Crystal & Space group & System & Functional & Energy cost of swapping two nearby atoms [eV] \\
\hline
Ta9PO25 & I-4 & Ta and P on each other's sites, charge: 0 & ML-r²SCAN & 1.77 \\
La$_{3}$Cu$_{9}$Zn$_{2}$ intermetallic & No. 71 & single Zn ↔ Cu site swap, charge: 0 & ML-r²SCAN & 0.01 \\